Properties predicted by machine learning (not first-principles results)

- Mg6BeNiO8 [P4/mmm, No. 123]: ML-HSE06 electronic dielectric constant 3.2
- amorphous Zn0.6Dy0.4O0.87N0.22 on monolayer WSe2: ML-r²SCAN with hybrid band edges (remark: a learned potential made the glass; this method failed a lab check; 4f levels left out) conduction-band offset ΔE_c (insulator relative to the semiconductor) 1.1 eV
- cubic KMgF3 (100)/orthorhombic Bi2S3 (100): ML-r²SCAN+rVV10 (remark: this method failed a lab check) work of separation per unit area 0.3 J/m^2
- (100) NaTaWN4 surface [C222_1, No. 20]: ML-r²SCAN surface energy 1.2 J/m^2